Mg5HfRh6 (Cmmm) was studied in ML-r2SCAN, where its resistivity times mean free path along worst axis equals 12.7 ×10⁻¹⁶ Ω m².
SbPd2ZnSi (P4/nmm, tetragonal) was studied in ML-r2SCAN, where its resistivity times mean free path along worst axis equals 18.5 ×10⁻¹⁶ Ω m².
Ti3PtCu3 (C2/m) was studied in ML-r2SCAN, where its resistivity times mean free path along worst axis equals 37.5 ×10⁻¹⁶ Ω m².
Within ML-r2SCAN, SrMg3Sb (P2_1/m, monoclinic) is found to have a resistivity times mean free path along worst axis of 67 ×10⁻¹⁶ Ω m².
Ti2Co8Ni35Pt14 (Pmm2, orthorhombic) was studied in ML-r2SCAN, where its resistivity times mean free path along worst axis equals 22.3 ×10⁻¹⁶ Ω m².
V4Cr2Ga3Ir3 (C2/c, monoclinic) was studied in ML-r2SCAN, where its resistivity times mean free path along worst axis equals 48.9 ×10⁻¹⁶ Ω m².
Within ML-r2SCAN+rVV10, BiIn4ZnS8 (I-4m2, tetragonal) is found to have a resistivity times mean free path along worst axis of 79 ×10⁻¹⁶ Ω m².
Within ML-r2SCAN, Sc3AgIr2Sn3 (P-62m, hexagonal) is found to have a resistivity times mean free path along worst axis of 123 ×10⁻¹⁶ Ω m².
Mg16Al12ZnSn3Pt (Amm2, orthorhombic) was studied in ML-r2SCAN, where its resistivity times mean free path along worst axis equals 24.2 ×10⁻¹⁶ Ω m².
Ag8In2Sn (C2/m) was studied in ML-r2SCAN, where its resistivity times mean free path along worst axis equals 14.0 ×10⁻¹⁶ Ω m².
Within ML-r2SCAN, YFe12B6 (R-3m, rhombohedral) is found to have a resistivity times mean free path along worst axis of 16.2 ×10⁻¹⁶ Ω m².
Within ML-r2SCAN, Sc3Ga3Na2 (Cmcm, orthorhombic) is found to have a resistivity times mean free path along worst axis of 60 ×10⁻¹⁶ Ω m².